Surrogate-model predictions

- alpha-Al2O3 in R-3c, nearest-neighbour pair of N occupying one O site and Li on the Al sublattice: estimated HSE06 fixed-charge binding energy for Li_Al(-2) + N_O(-1) → Li_Al–N_O(-3) -1.43 eV
- monoclinic HfO2, single Ta atom replacing Hf in the first coordination shell of one B atom in place of a host Hf atom: ML-HSE06 (remark: shallow levels aren't counted) location of ε(0/-1) above the valence band edge 4.78 eV
- MgO in Fm-3m, tin in place of one magnesium atom beside substitutional manganese on the magnesium sublattice: surrogate HSE06 (remark: shallow levels aren't counted) ε(+3/+2) − E_V 1.49 eV
- 4H-SiC, complex of substitutional Pt on the C sublattice and S in place of one C atom: ML-HSE06 charge-neutral pair binding energy 2.04 eV
- ZnO in P63mc, interstitial tin diffusion, wurtzite, charge 0: surrogate r2SCAN migration energy 0.97 eV
- wurtzite AlN, one Te atom in place of a host N atom and Nb on the Al sublattice on neighbouring sites: surrogate HSE06 binding energy when E_F lies at the valence band's top -1.42 eV
- YOF, Pd atom at an interstitial site with charge +2, rhombohedral: ML-estimated r2SCAN rate-limiting migration barrier 2.01 eV
- wurtzite GaN, In on Ga's site next to a vacancy of N: surrogate HSE06 (remark: shallow levels aren't counted) transition level below conduction band (+2/+1) 2.99 eV
- Si-I, one Ag atom in place of a host Si atom immediately neighbouring the In-on-Si substitution: surrogate HSE06 fixed-charge binding energy (q = +1) 1.41 eV
- hexagonal La2O3, nickel replacing a lanthanum atom paired with a nitrogen interstitial: ML-HSE06 Fermi-level-dependent binding energy at mid-gap 0.91 eV
- bixbyite In2O3 in Ia-3, complex of an interstitial Co atom and Si at a site normally held by In at nearest-neighbour separation: ML-HSE06 binding energy (positive if they attract) (Si_In(+1) + Co_i(+3) → Si_In–Co_i(+4)) -0.09 eV
- ZB InP, nearest-neighbor pair of a Cu interstitial and Ge in place of one In atom: ML-estimated HSE06 association energy for Ge_In(+1) + Cu_i(+1) + 2 e⁻ → Ge_In–Cu_i(0) -0.24 eV
- rhombohedral perovskite LaAlO3, C_Al-Ni_La pair: surrogate HSE06 (remark: shallow levels aren't counted) position of the -3/-4 level above the VBM 4.83 eV
- diamond-cubic Ge, complex of S on the Ge site and a Li atom at an interstitial site: ML-predicted HSE06 (remark: shallow levels aren't counted) transition level below conduction band (+1/-1) 0.02 eV
- α-quartz SiO2, P_Si substitution paired with S in place of one O atom: ML-estimated HSE06 binding energy evaluated at the valence band's top -1.33 eV
- InGaZnO4 in P2/m, complex of Sn substituting for Ga and an extra N atom between lattice sites at nearest-neighbour separation, an ordered alloy: surrogate HSE06 binding energy (Fermi level at mid-gap) -0.25 eV
- zinc-blende GaAs, 1NN complex of the O-on-As substitution with Li at an interstitial site: ML-estimated HSE06 binding energy (attraction positive) for O_As(-1) + Li_i(+1) → O_As–Li_i(0) 0.89 eV
- HfZrO4 in Pc, Sr_Hf-Zn_Zr complex, an ordered alloy: surrogate HSE06 energy lowering upon pairing, Sr_Hf(0) + Zn_Zr(-2) → Sr_Hf–Zn_Zr(-2) 1.17 eV
- bulk 2H-MoS2, As on S's site next to P on S's site: ML-HSE06 (remark: shallow levels aren't counted) transition level above valence band (0/-1) 0.25 eV
- SiGe, ordered as zinc blende (the real alloy is random), Sb on the Si sublattice paired with N occupying one Si site at nearest-neighbour distance: surrogate HSE06 binding energy (positive if they attract) (N_Si(-1) + Sb_Si(+1) → N_Si–Sb_Si(0)) 0.64 eV
- wurtzite BeO, diffusing Cr interstitials with charge +3: estimated HSE06 kinetic barrier to long-range diffusion 2.06 eV
- monoclinic ZrO2, nearest-neighbor pair of substitutional Ti on the Zr sublattice and Ni on the Zr site: ML-HSE06 stabilization energy of the pair in Ni_Zr(-1) + Ti_Zr(0) → Ni_Zr–Ti_Zr(-1) 0.21 eV
- rutile SnO2, complex of titanium in place of one tin atom and zinc in place of one tin atom: ML-predicted HSE06 binding energy (positive if they attract) (Fermi level at mid-gap) 0.44 eV
- GeO2 in P3121, interstitial P diffusion, α-quartz, charge +3: estimated r2SCAN long-range migration barrier 1.43 eV
- bixbyite Y2O3, substitutional Ti on the Y site and Sr substituting for Y on neighbouring sites: ML-estimated HSE06 binding energy (positive if they attract) (Sr_Y(0) + Ti_Y(+1) → Sr_Y–Ti_Y(+1)) 0.57 eV
- BN in F-43m, nearest-neighbor pair of Si substituting for B and a Hf atom occupying a B site: estimated HSE06 complex binding energy with E_F at the valence band's top -0.7 eV
- beta-Si3N4 in P63/m, Sn on Si's site next to a vacancy of Si: ML-HSE06 (remark: shallow levels aren't counted) -2/-3 level relative to the VBM 3.24 eV
- Cu2O in Pn-3m, extra, interstitial H atom beside C in place of one O atom: ML-predicted HSE06 (remark: shallow levels aren't counted) energy of the 0/-1 transition above the valence band top 0.71 eV
- anatase TiO2 in I41/amd, Mg substituting for Ti next to substitutional Cl on the O site: surrogate HSE06 binding energy (positive if they attract) (Fermi level at mid-gap) 0.6 eV
- GaP in F-43m, substitutional Sr on the Ga sublattice diffusing with a Ga vacancy carrying total charge -4, zinc-blende: surrogate HSE06 long-range migration barrier 2.42 eV
- tetragonal SrTiO3, interstitial Al atoms with charge +3: ML-estimated r2SCAN rate-limiting migration barrier 1.22 eV
- NiSi2 in Fm-3m, Cl migration by the vacancy mechanism, fluorite-type, on Si's site, paired with a vacancy of Si: ML-r2SCAN migration barrier 1.55 eV